Neural-network predictions for possibly hypothetical materials (not simulated directly):

Q: What does ML-r²SCAN give for amorphous Fe51P18B16Zr15 (remark: a learned potential made the glass)?
A: The ΔEf is -0.30 eV per atom.

Task: estimate the ML-r2SCAN, quasi-harmonic to first order result for Cu3LiO6Ru2 (space group C2/m).
Answer: r²SCAN orientation-averaged coefficient of linear thermal expansion at room temperature 6.4 10⁻⁶/K

Task: estimate the ML-r²SCAN result for a (0001)-oriented O9Sc4Sr3 surface (space group R3).
Answer: ionization potential 2.82 eV

Task: estimate the ML-HSE result for amorphous silicon lanthanum tantalum oxide (Si0.71La0.19Ta0.1O1.955) (remark: a learned potential made the glass).
Answer: estimated bandgap energy with band tails included 5.55 eV